Learned estimates of DFT results for known or invented materials

Calculations on monoclinic NiSiF₆ (space group P2₁) with ML-r2SCAN+U yield a hole density of states mass of 18.4 m_e.
Calculations on NaZnSb (space group Pnma) with ML-r2SCAN+rVV10 yield a hole density of states mass of 0.87 m_e.
Calculations on C<sub>10</sub>H<sub>15</sub>AgClOP (space group P-1) with ML-r2SCAN+rVV10 yield a hole density of states mass of 7.6 m_e.
Calculations on Cs<sub>2</sub>PdTe<sub>2</sub> (space group Immm) with ML-r2SCAN+rVV10 yield a hole density of states mass of 1.78 m_e.
With ML-r²SCAN, we obtain for K<sub>2</sub>Mo<sub>3</sub>Te<sub>3</sub>O<sub>16</sub> (space group C2) a hole density of states mass of 4.8 m_e.
With ML-r2SCAN+U, we obtain for FrMgCoF6 (space group Imma) a hole density of states mass of 15.0 m_e.
With ML-r²SCAN, we obtain for SrB<sub>2</sub>S<sub>4</sub> (space group P-4m2) a hole density of states mass of 2.57 m_e.
Calculations on MgGe<sub>3</sub>O<sub>4</sub> (space group Cm) with ML-r²SCAN yield a hole density of states mass of 2.28 m_e.
With ML-r2SCAN+U, we obtain for Sr2W2O7 (space group C2/c) a hole density of states mass of 4.9 m_e.
With ML-r²SCAN, we obtain for Li<sub>2</sub>PdIrF<sub>8</sub> (space group P-1) a hole density of states mass of 12.2 m_e.
Calculations on Y2SeS2 (space group Immm) with ML-r2SCAN+rVV10 yield a hole density of states mass of 1.35 m_e.
Calculations on CsLaHf<sub>2</sub>WN<sub>6</sub> (space group Ama2) with ML-r²SCAN yield a hole density of states mass of 3.08 m_e.
With ML-r2SCAN+rVV10, we obtain for UAs2S6 (space group P42/m) a hole density of states mass of 4.2 m_e.
Calculations on Cs<sub>4</sub>NbSbS<sub>3</sub> (space group R3m) with ML-r2SCAN+rVV10 yield a hole density of states mass of 5.9 m_e.
With ML-r2SCAN+rVV10, we obtain for Be<sub>8</sub>SnTe<sub>10</sub> (space group P222<sub>1</sub>) a hole density of states mass of 1.09 m_e.
With ML-r2SCAN+rVV10, we obtain for C5H8OHg3 (space group P21/c) a hole density of states mass of 2.58 m_e.